Estimates from a network trained on simulations for possibly hypothetical materials (not simulated directly):

Task: estimate the ML-HSE06 with spin–orbit coupling result for the Al<sub>0.875</sub>Ga<sub>0.125</sub>As<sub>0.9375</sub>Sb<sub>0.0625</sub>–AlP<sub>1−x</sub>Sb<sub>x</sub> (x = 0.0625) heterointerface, (110) orientation, at the in-plane lattice constant of In<sub>0.5</sub>Al<sub>0.5</sub>P (remark: this method failed a lab check).
Answer: valence band lineup (first layer measured from the second layer) 0.3 eV

Task: estimate the ML-HSE06 result for Al<sub>2</sub>SrS<sub>4</sub> (100) (I422, tetragonal) (from the bulk band edges).
Answer: IP 7.4 eV

Task: estimate the ML-r²SCAN+rVV10 result for MoNbFe<sub>2</sub>Se<sub>8</sub> (Pmm2, orthorhombic).
Answer: shear modulus 24 GPa

Q: What does ML-r²SCAN with HSE06 band edges give for an Ag<sub>Cd</sub> center in PbCdAg<sub>2</sub>S<sub>4</sub> (I-4, tetragonal) (in the growth environment that most promotes this defect) (remark: further charges may be stable)?
A: The formation energy (E<sub>F</sub> = E<sub>g</sub>/2) is 0.5 eV.

Task: estimate the ML-PBEsol result for BeCoSiSnGe<sub>6</sub> (P-1, triclinic).
Answer: shear modulus 48 GPa

Q: What does ML-r²SCAN with HSE06 band edges give for a N<sub>O</sub> center in BaGeTeO<sub>6</sub> (P-6c2, hexagonal) (remark: further charges may be stable)?
A: The ε(0/-) − E<sub>v</sub> is 3.0 eV.

Task: estimate the ML-r2SCAN result for Pd<sub>5</sub>Zr<sub>4</sub>Sc (111) (P4/mmm, tetragonal).
Answer: surface energy σ 1.5 J m-2

Task: estimate the ML-r2SCAN result for Nb as a dilute alloying solute in Zr (P6<sub>3</sub>/mmc, hexagonal).
Answer: enthalpy of solution from the pure element 0.7 eV

Task: estimate the ML-r2SCAN result for AlHfRu<sub>2</sub> (110) (Fm-3m, cubic).
Answer: surface energy σ 2.4 J m-2

Q: What does ML-r2SCAN give for the (102) surface of RhIrP (P42/mmc)?
A: The surface energy σ is 2.0 J m-2.

Q: What does ML-r2SCAN give for Zr<sub>2</sub>RbN<sub>3</sub> (I4/mmm, tetragonal)?
A: The B<sub>0</sub> is 138 GPa.

Q: What does ML-r2SCAN give for Si (111) contacted by ZrNi?
A: The interface energy E<sub>int</sub> is -0.5 J m-2.